Learned estimates of DFT results for materials that may not exist (not calculations).

compound	space group	case	functional	result
Y<sub>2</sub>Sn<sub>3</sub>Te<sub>6</sub>	No. 12	-	ML-r2SCAN+rVV10	predicted least direct gap 0.8 eV
Cu3Ca(OK)6Cl2	P-3m1	at 300 K	ML-r2SCAN+rVV10	lattice thermal diffusivity 1.0 mm²/s
Ca<sub>2</sub>Cu<sub>7</sub>Al	No. 115	-	ML-DFT-r2SCAN	permittivity at 633 nm (ε1) -15
Sr<sub>12</sub>In<sub>3</sub>Bi	No. 47	-	ML-DFT-r2SCAN	colour CIELAB (L*) 77